A fitted model's guesses for possibly hypothetical materials.

Q: What does ML-DFT-r2SCAN give for La4IrPdTe2 (space group P2/m)?
A: The shear modulus is 25 GPa.

Task: estimate the ML-DFT-r2SCAN result for AgRhF7 (space group Pnma).
Answer: shear modulus 11 GPa